Learned estimates of DFT results for possibly hypothetical materials (not first-principles results).

We ran ML-r²SCAN on crystalline VZrN2 on amorphous HfO2 with 4.5 O/nm² between them (remark: a learned potential made the glass; this method failed a lab check) and found that its gate electrode EWF is 4.66 eV.
When bilayer GeSb2S6 is calculated with ML-r²SCAN+rVV10 (remark: this method failed a lab check), the work of separation is 0.275 J m-2.
When Mo$_{3}$Y$_{2}$Li$_{2}$SO$_{16}$ (Pnma) is calculated with ML-r²SCAN (remark: without LO-TO splitting), the maximum zone-center phonon frequency (no LO-TO splitting) is 1114 cm⁻¹.
When CuAl$_{2}$ (211)/Ti (10$\bar{1}$0) is calculated with ML-r²SCAN+rVV10 (remark: this method failed a lab check), the work of separation is 3.89 J m-2.
We ran ML-HSE06 on NbTiCrO$_{6}$ (P4$_{2}$nm) and found that its predicted electronic band gap is 3.23 eV.
When the Ga$_{2}$Au$_{2}$Sc$_{5}$(1 0 0) surface (Cmce) is calculated with ML-r²SCAN, the WF is 4.09 eV.
We ran ML-r²SCAN+D3 on amorphous Ge38Si11Te25Se26 (remark: a learned potential made the glass) and found that its energy of formation (E$_{form}$) is -0.05 eV per atom.
When VSrO$_{3}$F (P2$_{1}$/m) is calculated with ML-r²SCAN, the effective hole mass is 4.7 m0.